Ba<sub>0.5</sub>Sr<sub>0.5</sub>TiO<sub>3</sub>/LaAl<sub>0.5</sub>Sc<sub>0.5</sub>O<sub>3</sub> grown on KTa<sub>0.25</sub>Nb<sub>0.75</sub>O<sub>3</sub>(001) by an ML model of a dielectric-dependent hybrid+SOC (remark: this method failed a lab check) → electron barrier from the first layer into the second 2.75 eV